Machine-learning estimates, not calculations

Formula; Case; Theory; Binding energy (positive if they attract) (F_i(-1) + N_i(-3) → F_i–N_i(-4)) [eV]
monoclinic HfO2; extra, interstitial fluorine atom paired with interstitial nitrogen; ML-estimated HSE06; -0.1